Estimates from a network trained on simulations

Calculations on B4 Ca2 Rh1 Ru3 (P-4m2, #115) with ML-r²SCAN yield a plasma frequency of 3.31 eV. Calculations on Hf2 Mg3 Sn2 (P6₃/mmc, #194) with ML-r²SCAN yield a plasma frequency of 3.09 eV. Calculations on Hf3 N6 Nb1 Zr2 (C2/m, #12) with ML-r²SCAN yield a plasma frequency of 6.05 eV. Calculations on P1 Pt1 Sc1 (Cmcm, #63) with ML-r²SCAN yield a plasma frequency of 2.94 eV. With ML-r²SCAN, we obtain for Sr3Au3In8 (C2/m) a plasma frequency of 3.75 eV. With ML-r²SCAN, we obtain for Ca3 Si3 Zn2 (Pmm2, #25) a plasma frequency of 2.68 eV. With ML-r²SCAN, we obtain for La5Si6Ge3N (Fmm2) a plasma frequency of 2.89 eV. With ML-r²SCAN, we obtain for Ga3 Mg1 Pt2 Ti3 (P-62m, #189) a plasma frequency of 2.02 eV. With ML-r²SCAN, we obtain for Fe7 Rh1 (Cmce, #64) a plasma frequency of 5.24 eV. With ML-r²SCAN, we obtain for CaMg3Nb5 (Pmma) a plasma frequency of 3.20 eV. Calculations on Hf3 Pt1 Zn2 (P4/mmm, #123) with ML-r²SCAN yield a plasma frequency of 3.38 eV. Calculations on La3 Pd2 Sn3 (Cmcm, #63) with ML-r²SCAN yield a plasma frequency of 2.06 eV. Calculations on Al2 Au2 Mg1 Pt2 Sr2 Tm1 (I4mm, #107) with ML-r²SCAN yield a plasma frequency of 4.24 eV. With ML-r²SCAN, we obtain for As3 La1 O6 Sb1 (P-6m2, #187) a plasma frequency of 2.20 eV. With ML-r²SCAN, we obtain for Mo2 Ru5 Si1 (Pbam, #55) a plasma frequency of 3.22 eV. Calculations on Au3 Gd2 Pd1 Sc2 (Pmma, #51) with ML-r²SCAN yield a plasma frequency of 3.34 eV. Calculations on Ca2 Ge4 Ni1 Pd3 (P-4m2, #115) with ML-r²SCAN yield a plasma frequency of 5.04 eV. Calculations on SrCaSn3 (P42/mmc) with ML-r²SCAN yield a plasma frequency of 3.53 eV. Calculations on Ag2 Ga8 Ge4 Ni1 Rh2 (P-3m1, #164) with ML-r²SCAN yield a plasma frequency of 4.87 eV. Calculations on Al1 Cu1 Hf1 Ni1 (P6₃mc, #186) with ML-r²SCAN yield a plasma frequency of 3.56 eV. With ML-r²SCAN, from the Fermi surface, we obtain for Al1 Ga1 Pt2 (P2₁, #4) a ⟨ħω_p⟩ of 3.20 eV. Calculations on Al5 Ga5 In1 Sc1 (P-6m2, #187) with ML-r²SCAN yield a plasma frequency of 6.42 eV. Calculations on Nb5V4Ru (P4/mmm) with ML-r²SCAN yield a plasma frequency of 4.78 eV. Calculations on Ca5AsTe4 (Immm) with ML-r²SCAN yield an intraband plasma energy at the r2SCAN level of 1.79 eV. With ML-r²SCAN, we obtain for Cu7AgIr8Pt4 (Cmmm) a plasma frequency of 4.44 eV. With ML-r²SCAN, we obtain for Cu2 Mn1 Ru1 V6 (I4mm, #107) a plasma frequency of 2.96 eV. With ML-r²SCAN, we obtain for Al1 Cr2 Ir1 N2 V4 (P-42₁m, #113) a plasma frequency of 2.47 eV. Calculations on Pt1 Rh2 W2 (C2/c, #15) with ML-r²SCAN yield a plasma frequency of 3.68 eV. Calculations on Au3 Ni8 Y1 (P3m1, #156) with ML-r²SCAN yield a plasma frequency of 3.16 eV. With ML-r²SCAN, we obtain for Al1 C2 Se1 Ti4 (P-6m2, #187) a plasma frequency of 3.02 eV. With ML-r²SCAN, we obtain for Mg5 Sn1 Zn4 (P4/mmm, #123) a plasma frequency of 8.41 eV. Calculations on Al7Zn4Bi7 (P-3m1) with ML-r²SCAN yield a plasma frequency of 3.88 eV.